formula  method  remark  result
AlAs0.5Sb0.5/ZnS0.5Te0.5 on AlAs0.4375Sb0.5625(001)  ML-HSE06 + SOC  this method failed a lab check  electron barrier from AlAs0.5Sb0.5 into ZnS0.5Te0.5 -0.10 eV
interface of ZnCdSe (Zn fraction 0.25) with Cd0.5625Mg0.4375S0.25Se0.75, strained to ZnTe (001)  ML-HSE06 + SOC  this method failed a lab check  electron barrier from Zn0.25Cd0.75Se into Cd0.5625Mg0.4375S0.25Se0.75 0.39 eV
interface of SiGe (Ge fraction 0.40625) with Ge, strained to Si0.1875Ge0.8125 (001)  ML-HSE06 + SOC  this method failed a lab check  electron barrier from Si0.59375Ge0.40625 into Ge 0.40 eV
interface of SiGe (Ge fraction 0.5625) with GaAs0.1875P0.375Sb0.4375, strained to GaAs (110)  ML-HSE06 + SOC  this method failed a lab check  electron barrier from Si0.4375Ge0.5625 into GaAs0.1875P0.375Sb0.4375 0.26 eV
interface of InGaAs (In fraction 0.6875) with Hg0.25Mg0.75S0.3125Se0.6875, strained to InP (001)  ML-HSE06 + SOC  this method failed a lab check  electron barrier from In0.6875Ga0.3125As into Hg0.25Mg0.75S0.3125Se0.6875 0.50 eV
interface of InGaAs (In fraction 0.8125) with HgMgS (Hg fraction 0.125), strained to GaAs (110)  ML-HSE06 + SOC  this method failed a lab check  electron barrier from In0.8125Ga0.1875As into Hg0.125Mg0.875S 0.61 eV
AlAs/In0.25Ga0.75P on In0.3125Al0.6875P(001)  ML-HSE06 + SOC  this method failed a lab check  electron barrier from AlAs into In0.25Ga0.75P 0.27 eV
GaAs0.5Sb0.5/In0.375Al0.5625Ga0.0625As0.125P0.875 on GaAs(001)  ML-HSE06 + SOC  this method failed a lab check  electron barrier from GaAs0.5Sb0.5 into In0.375Al0.5625Ga0.0625As0.125P0.875 -0.09 eV
In0.3125Ga0.6875Sb/In0.375Al0.625Sb on In0.375Al0.625Sb(001)  ML-HSE06 + SOC  this method failed a lab check  electron barrier from In0.3125Ga0.6875Sb into In0.375Al0.625Sb 0.76 eV
interface of CdSTe (Te fraction 0.6875) with ZnMgTe (Zn fraction 0.1875), strained to CdTe (001)  ML-HSE06 + SOC  this method failed a lab check  electron barrier from CdS0.3125Te0.6875 into Zn0.1875Mg0.8125Te 1.17 eV
GaSb/Cd0.6875Mg0.3125S0.1875Se0.8125 on In0.1875Ga0.8125Sb(001)  ML-HSE06 + SOC  this method failed a lab check  electron barrier from GaSb into Cd0.6875Mg0.3125S0.1875Se0.8125 -0.27 eV
interface of HgMgS (Hg fraction 0.0625) with Ge, strained to GaAs (110)  ML-HSE06 + SOC  this method failed a lab check  electron barrier from Hg0.0625Mg0.9375S into Ge -0.20 eV
interface of ZnSTe (Te fraction 0.3125) with MgSe, strained to In0.4375Ga0.5625As (001)  ML-HSE06 + SOC  this method failed a lab check  electron barrier from ZnS0.6875Te0.3125 into MgSe 0.43 eV
interface of ZnMgSe (Zn fraction 0.875) with ZnMgSe (Zn fraction 0.9375), strained to GaAs (110)  ML-HSE06 + SOC  this method failed a lab check  electron barrier from Zn0.875Mg0.125Se into Zn0.9375Mg0.0625Se -0.02 eV
interface of Al0.5Ga0.5As0.5625P0.4375 with GaAs, strained to GaAs (001)  ML-HSE06 + SOC  this method failed a lab check  electron barrier from Al0.5Ga0.5As0.5625P0.4375 into GaAs -0.14 eV
interface of In0.625Al0.375As0.3125P0.6875 with In0.5625Al0.1875Ga0.25P, strained to InP (001)  ML-HSE06 + SOC  this method failed a lab check  electron barrier from In0.625Al0.375As0.3125P0.6875 into In0.5625Al0.1875Ga0.25P -0.03 eV
interface of Al0.9375Ga0.0625As0.6875P0.3125 with AlGaSb (Al fraction 0.5), strained to GaAs (001)  ML-HSE06 + SOC  this method failed a lab check  electron barrier from Al0.9375Ga0.0625As0.6875P0.3125 into Al0.5Ga0.5Sb 0.06 eV
interface of In0.6875Ga0.3125As0.75P0.25 with In0.3125Al0.1875Ga0.5As0.4375P0.5625, strained to GaAs (001)  ML-HSE06 + SOC  this method failed a lab check  electron barrier from In0.6875Ga0.3125As0.75P0.25 into In0.3125Al0.1875Ga0.5As0.4375P0.5625 0.63 eV
interface of CdSe with AlAsSb (Sb fraction 0.5625), strained to InAs (001)  ML-HSE06 + SOC  this method failed a lab check  electron barrier from CdSe into AlAs0.4375Sb0.5625 1.00 eV
interface of Hg0.6875Mg0.3125Se0.1875Te0.8125 with CdMgTe (Cd fraction 0.8125), strained to CdTe (001)  ML-HSE06 + SOC  this method failed a lab check  electron barrier from Hg0.6875Mg0.3125Se0.1875Te0.8125 into Cd0.8125Mg0.1875Te 0.86 eV
interface of GaN with In0.5625Ga0.4375As0.5625Sb0.4375, strained to GaSb (110)  ML-HSE06 + SOC  this method failed a lab check  electron barrier from GaN into In0.5625Ga0.4375As0.5625Sb0.4375 0.08 eV
interface of InAs0.1875P0.75Sb0.0625 with In0.875Ga0.125As0.625P0.375, strained to InAs (110)  ML-HSE06 + SOC  this method failed a lab check  electron barrier from InAs0.1875P0.75Sb0.0625 into In0.875Ga0.125As0.625P0.375 -0.15 eV
In0.3125Ga0.6875As0.3125Sb0.6875/In0.125Ga0.875P0.875Sb0.125 on Al0.9375Ga0.0625P(001)  ML-HSE06 + SOC  this method failed a lab check  electron barrier from In0.3125Ga0.6875As0.3125Sb0.6875 into In0.125Ga0.875P0.875Sb0.125 0.45 eV
In0.125Al0.875As/InAs on GaSb(110)  ML-HSE06 + SOC  this method failed a lab check  electron barrier from In0.125Al0.875As into InAs -0.77 eV